Q: What does ML-r²SCAN give for rhombohedral ErCuO2 (#166)?
A: The mean κ_lat at 300 K with no phonon–isotope scattering (r2SCAN phonon BTE) is 21 W/mK.

Task: estimate the ML-r2SCAN+U result for triclinic Am2Mn2Be4Sn4O19 (#2) (at T = 300 K).
Answer: lattice thermal conductivity κl in the absence of isotopic disorder 7 W/mK

Task: estimate the ML-r2SCAN+rVV10 result for MnSiS4 (C2/m).
Answer: mean κ_lat at 300 K with no phonon–isotope scattering (r2SCAN phonon BTE) 27 W/mK

Q: What does ML-r²SCAN give for monoclinic LiLuSe2 (#15) (at T = 300 K)?
A: The lattice thermal conductivity κl in the absence of isotopic disorder is 2.0 W/mK.

Q: What does ML-r²SCAN give for orthorhombic Na3LiAcPS4O2 (#51) (at T = 300 K)?
A: The lattice thermal conductivity κl in the absence of isotopic disorder is 1.0 W/mK.

Q: What does ML-r²SCAN give for rhombohedral Na2Gd3Mn4B3O17 (#160) (temperature: 300)?
A: The mean κ_lat at 300 K with no phonon–isotope scattering (r2SCAN phonon BTE) is 2.0 W/mK.

Task: estimate the ML-r²SCAN result for Li3Ca2TaInO8 (P1) (at 300 K).
Answer: lattice thermal conductivity κl in the absence of isotopic disorder 2.5 W/mK

Q: What does ML-r²SCAN give for monoclinic Gd3(BO3)2Br3 (#15) (at T = 300 K)?
A: The lattice thermal conductivity κl in the absence of isotopic disorder is 1.1 W/mK.

Task: estimate the ML-r²SCAN result for tetragonal SnGe2Si (#122) (temperature: 300).
Answer: mean κ_lat at 300 K with no phonon–isotope scattering (r2SCAN phonon BTE) 35 W/mK

Task: estimate the ML-r2SCAN+rVV10 result for triclinic Y3CuO5 (#1) (temperature: 300).
Answer: mean κ_lat at 300 K with no phonon–isotope scattering (r2SCAN phonon BTE) 5 W/mK

Task: estimate the ML-r²SCAN result for orthorhombic Rb3InSb2 (#72) (temperature: 300).
Answer: mean κ_lat at 300 K with no phonon–isotope scattering (r2SCAN phonon BTE) 0.5 W/mK

Task: estimate the ML-r²SCAN result for cubic BaRa2Ga4O9 (#225).
Answer: mean κ_lat at 300 K with no phonon–isotope scattering (r2SCAN phonon BTE) 1.3 W/mK

Task: estimate the ML-r²SCAN result for triclinic Ca13Si4SnS4O19 (#2).
Answer: mean κ_lat at 300 K with no phonon–isotope scattering (r2SCAN phonon BTE) 1.4 W/mK

Q: What does ML-r²SCAN give for Cu2GeSe3 (Cmc21) (at 300 K)?
A: The lattice thermal conductivity κl in the absence of isotopic disorder is 5 W/mK.

Q: What does ML-r²SCAN give for orthorhombic NaInP2Se6 (#43)?
A: The mean κ_lat at 300 K with no phonon–isotope scattering (r2SCAN phonon BTE) is 0.7 W/mK.

Q: What does ML-r²SCAN give for rhombohedral Sc6SeO12 (#148)?
A: The mean κ_lat at 300 K with no phonon–isotope scattering (r2SCAN phonon BTE) is 7 W/mK.

Task: estimate the ML-r²SCAN result for K2Ag4TeO6 (Pnna).
Answer: mean κ_lat at 300 K with no phonon–isotope scattering (r2SCAN phonon BTE) 1.2 W/mK

Task: estimate the ML-r2SCAN+rVV10 result for trigonal SiOTe (#164) (temperature: 300).
Answer: mean κ_lat at 300 K with no phonon–isotope scattering (r2SCAN phonon BTE) 9 W/mK

Q: What does ML-r²SCAN give for monoclinic SrCaMgTi2O7 (#10) (at T = 300 K)?
A: The lattice thermal conductivity κl in the absence of isotopic disorder is 3.2 W/mK.

Task: estimate the ML-r2SCAN+rVV10 result for monoclinic BaSrCd4Te6 (#8).
Answer: mean κ_lat at 300 K with no phonon–isotope scattering (r2SCAN phonon BTE) 0.5 W/mK

Task: estimate the ML-r²SCAN result for Li4Sr3Si2N6 (C2/m) (at 300 K).
Answer: lattice thermal conductivity κl in the absence of isotopic disorder 3.2 W/mK

Task: estimate the ML-r²SCAN result for orthorhombic Y3AlPo6 (#36) (at T = 300 K).
Answer: lattice thermal conductivity κl in the absence of isotopic disorder 1.0 W/mK

Task: estimate the ML-r²SCAN result for monoclinic GdSc15O24 (#5).
Answer: mean κ_lat at 300 K with no phonon–isotope scattering (r2SCAN phonon BTE) 10 W/mK

Task: estimate the ML-r2SCAN+rVV10 result for monoclinic KTmTe2 (#15).
Answer: mean κ_lat at 300 K with no phonon–isotope scattering (r2SCAN phonon BTE) 2.4 W/mK

Q: What does ML-r²SCAN give for monoclinic MgV2O6 (#15)?
A: The mean κ_lat at 300 K with no phonon–isotope scattering (r2SCAN phonon BTE) is 3 W/mK.

Task: estimate the ML-r²SCAN result for Zn2GeSiP4 (I-4).
Answer: mean κ_lat at 300 K with no phonon–isotope scattering (r2SCAN phonon BTE) 33 W/mK

Task: estimate the ML-r2SCAN+rVV10 result for cubic Y2ZnTe4 (#227) (at T = 300 K).
Answer: lattice thermal conductivity κl in the absence of isotopic disorder 3.2 W/mK

Task: estimate the ML-r²SCAN result for K2LaF5 (Pnma) (at 300 K).
Answer: lattice thermal conductivity κl in the absence of isotopic disorder 1.2 W/mK

Task: estimate the ML-r²SCAN result for MgIn2TiO6 (R-3) (at 300 K).
Answer: lattice thermal conductivity κl in the absence of isotopic disorder 7 W/mK

Q: What does ML-r²SCAN give for tetragonal RaSrTi2O6 (#107) (at T = 300 K)?
A: The lattice thermal conductivity κl in the absence of isotopic disorder is 4 W/mK.

Task: estimate the ML-r2SCAN+rVV10 result for monoclinic Cs2Ac2Sm2NpSc2S12 (#12) (at T = 300 K).
Answer: lattice thermal conductivity κl in the absence of isotopic disorder 1.8 W/mK

Task: estimate the ML-r2SCAN+rVV10 result for tetragonal Ag2MgSiSe4 (#121) (temperature: 300).
Answer: mean κ_lat at 300 K with no phonon–isotope scattering (r2SCAN phonon BTE) 0.7 W/mK